Machine-learning estimates, not calculations

m-zirconia, Cl interstitial paired with a Ge-for-Zr substitution by ML-HSE06 (remark: shallow levels aren't counted) -> E(3-/2-) - E<sub>VBM</sub> 4.06 eV
zinc-blende indium phosphide [F-43m], N-for-P substitution paired with a K-for-In substitution by estimated HSE06 (remark: shallow levels aren't counted) -> E<sub>CBM</sub> - E(1-/0) 0.9 eV
rutile (titanium dioxide), O self-interstitial paired with a Ca-for-Ti substitution by estimated HSE06 (remark: shallow levels aren't counted) -> E(1+/2+) - E<sub>VBM</sub> 0.53 eV
corundum (alumina), Hf-for-Al substitution paired with a Fe-for-Al substitution by surrogate HSE06 (remark: shallow levels aren't counted) -> E(1+/2+) - E<sub>VBM</sub> 0.69 eV
A-lanthanum oxide, Mn interstitial paired with a Sb-for-La substitution by ML-HSE06 -> complex binding energy (Sb<sub>La</sub><sup>••</sup> + Mn<sub>i</sub><sup>••</sup> ⇌ (Sb<sub>La</sub>-Mn<sub>i</sub>)<sup>••••</sup>, energy cost of separating the pair) 0.17 eV
sphalerite zinc selenide, Sc-for-Zn substitution paired with a Cl-for-Se substitution by ML-HSE06 -> complex binding energy (neutral pair from neutral constituents, energy cost of separating the pair) 0.08 eV
wurtzite aluminum nitride, O interstitial paired with a Se-for-N substitution by estimated HSE06 (remark: shallow levels aren't counted) -> E<sub>CBM</sub> - E(2+/4+) 5.47 eV
4H-silicon carbide, C self-interstitial paired with a Zn-for-Si substitution by ML-estimated HSE06 (remark: shallow levels aren't counted) -> E<sub>CBM</sub> - E(1-/0) 1.05 eV
zinc-blende GaSb [F-43m], C on Ga's site next to Cl on Sb's site by ML-HSE06 (remark: shallow levels aren't counted) -> E<sub>CBM</sub> - E(1-/0) 0.07 eV
wurtzite gallium nitride, Nb-for-Ga substitution paired with a F-for-N substitution by ML-predicted HSE06 (remark: shallow levels aren't counted) -> E(1+/2+) - E<sub>VBM</sub> 2.35 eV
cubic diamond (carbon), Li interstitial paired with a substitutional Zn impurity by ML-estimated HSE06 -> complex binding energy (Zn<sub>C</sub><sup>×</sup> + Li<sub>i</sub><sup>•</sup> ⇌ (Zn<sub>C</sub>-Li<sub>i</sub>)<sup>•</sup>, energy cost of separating the pair) 2.15 eV
germanium-I, substitutional O impurity paired with a substitutional In impurity by estimated HSE06 -> complex binding energy (Fermi energy at the valence band edge, energy cost of separating the pair) 1.64 eV
monoclinic InGaZnO<sub>4</sub> (IGZO) [P2/m], Sc-for-In substitution paired with a N-for-O substitution, an ordered alloy by ML-HSE06 (remark: shallow levels aren't counted) -> E(0/4+) - E<sub>VBM</sub> 1.07 eV
alpha-quartz SiO2 [P3221], vacancy of O next to interstitial Na by surrogate HSE06 -> complex binding energy (V<sub>O</sub><sup>×</sup> + Na<sub>i</sub><sup>×</sup> ⇌ (V<sub>O</sub>-Na<sub>i</sub>)<sup>×</sup>, energy cost of separating the pair) 1.35 eV
zinc-blende ZnS, Sr-for-Zn substitution paired with a Cl-for-S substitution by ML-predicted HSE06 -> complex binding energy (Cl<sub>S</sub><sup>•</sup> + Sr<sub>Zn</sub><sup>×</sup> ⇌ (Cl<sub>S</sub>-Sr<sub>Zn</sub>)<sup>•</sup>, energy cost of separating the pair) 0.24 eV
monoclinic hafnium oxide, missing O atom paired with a P-for-O substitution by estimated HSE06 (remark: shallow levels aren't counted) -> E(1-/0) - E<sub>VBM</sub> 4.59 eV
tetragonal strontium titanate [I4/mcm], F-for-O substitution paired with a C-for-O substitution by ML-predicted HSE06 (remark: shallow levels aren't counted) -> E<sub>CBM</sub> - E(1+/5+) 0.79 eV
h-boron nitride [P6<sub>3</sub>/mmc], F interstitial paired with a Lu-for-B substitution by ML-HSE06 -> complex binding energy (neutral pair from neutral constituents, energy cost of separating the pair) 2.51 eV
silicon-I, Cl interstitial paired with a substitutional Ag impurity by estimated HSE06 -> complex binding energy (Ag<sub>Si</sub>′ + Cl<sub>i</sub><sup>×</sup> ⇌ (Ag<sub>Si</sub>-Cl<sub>i</sub>)′, energy cost of separating the pair) 1.45 eV
cubic Sc2O3 [Ia-3], Ti on Sc's site next to Zr on Sc's site by ML-estimated HSE06 -> complex binding energy (Fermi energy at mid-gap, energy cost of separating the pair) -0.15 eV
zinc-blende gallium phosphide, missing Ga atom paired with a S-for-P substitution by ML-estimated HSE06 (remark: shallow levels aren't counted) -> E<sub>CBM</sub> - E(2-/1-) 1.45 eV
cubic Cu<sub>2</sub>O (cuprous oxide) [Pn-3m], missing Cu atom paired with a Hf-for-Cu substitution by surrogate HSE06 -> complex binding energy (Fermi energy at mid-gap, energy cost of separating the pair) 0.96 eV
2H-tungsten disulfide, Cl interstitial paired with a Ga-for-S substitution by estimated HSE06 (remark: shallow levels aren't counted) -> E(0/1+) - E<sub>VBM</sub> 0.22 eV
zinc-blende GaAs [F-43m], interstitial H next to interstitial Ni by ML-estimated HSE06 -> complex binding energy (H<sub>i</sub><sup>•</sup> + Ni<sub>i</sub><sup>×</sup> ⇌ (H<sub>i</sub>-Ni<sub>i</sub>)<sup>•</sup>, energy cost of separating the pair) 0.39 eV
beta-gallium oxide, Cl-for-O substitution paired with an As-for-O substitution by ML-predicted HSE06 -> complex binding energy (As<sub>O</sub><sup>•••</sup> + Cl<sub>O</sub><sup>•</sup> ⇌ (As<sub>O</sub>-Cl<sub>O</sub>)<sup>••••</sup>, energy cost of separating the pair) -0.62 eV
periclase (magnesium oxide), Co interstitial paired with a missing Mg atom by surrogate HSE06 -> complex binding energy (Fermi energy at mid-gap, energy cost of separating the pair) 2.98 eV
beta-Si3N4 [P63/m], Be on Si's site next to interstitial H by ML-predicted HSE06 -> complex binding energy (Be<sub>Si</sub>′′ + H<sub>i</sub><sup>•</sup> ⇌ (Be<sub>Si</sub>-H<sub>i</sub>)′, energy cost of separating the pair) 2.48 eV
rutile germanium dioxide [P4<sub>2</sub>/mnm], C interstitial paired with a Li-for-Ge substitution by ML-estimated HSE06 (remark: shallow levels aren't counted) -> E<sub>CBM</sub> - E(1+/2+) 2.17 eV
rutile SnO2 [P42/mnm], Al on Sn's site next to Na on Sn's site by surrogate HSE06 -> complex binding energy (Al<sub>Sn</sub>′ + Na<sub>Sn</sub>′ ⇌ (Al<sub>Sn</sub>-Na<sub>Sn</sub>)′′, energy cost of separating the pair) 0.53 eV
monoclinic ordered Hf<sub>0.5</sub>Zr<sub>0.5</sub>O<sub>2</sub> [Pc], Co interstitial paired with a Zr-on-O antisite defect, an ordered alloy by estimated HSE06 (remark: shallow levels aren't counted) -> E(2-/1-) - E<sub>VBM</sub> 4.97 eV
tetragonal tin monoxide, Si-for-Sn substitution paired with a Be-for-Sn substitution by ML-HSE06 -> complex binding energy (neutral pair from neutral constituents, energy cost of separating the pair) 0.2 eV
ZrSiO4 [I41/amd], Ba on Si's site next to Ge on Zr's site by surrogate HSE06 -> complex binding energy (Ba<sub>Si</sub><sup>•</sup> + Ge<sub>Zr</sub><sup>×</sup> ⇌ (Ba<sub>Si</sub>-Ge<sub>Zr</sub>)<sup>•</sup>, energy cost of separating the pair) 1.53 eV